Values estimated by a neural network (not first-principles results).

Calculations on LaScLiGe2 (lanthanum scandium lithium germanide) (#119) with ML-HSE yield a predicted band-gap energy of 0.00 eV. Calculations on Pd(100) grown on Pt5Se4(001) with ML-r²SCAN+rVV10 (remark: this method failed a lab check) yield an ideal work of separation of 2.31 J/m^2. Calculations on the (102) surface of Fe8Co2Cu (C2/m) with ML-r²SCAN yield a surface energy per unit area of 2.56 J/m^2. With ML-HSE, we obtain for Dy3Ho3P2I6Br6O8 (P63/m) (remark: 4f levels left out) a predicted band-gap energy of 3.82 eV. With ML-r²SCAN, we obtain for amorphous Si64Y27Al9 oxynitride with 16% N (remark: a learned potential made the glass) a predicted band gap including tail states of 3.89 eV. Calculations on a CaV/a-ZrO2 gate stack with ML-r²SCAN (remark: a learned potential made the glass; this method failed a lab check) yield an eWF of 3.55 eV. With ML-r²SCAN+rVV10, we obtain for glassy GeSiAs (atomic ratio Ge:Si:As = 56:3:41) (remark: a learned potential made the glass) a formation energy per atom (E_form) of 0.09 eV atom⁻¹. Calculations on the C49-TiSi2/H-terminated diamond(110) contact with ML-r²SCAN with HSE06 band edges (remark: this method failed a lab check) yield an electron injection barrier of 4.89 eV.